# Predictions of a model fitted to DFT for materials that may not exist (not simulated directly)

1. Sc4TiN5 in I4/mmm, (001) surface: ML-DFT (r2SCAN) surface energy 1.32 J/m2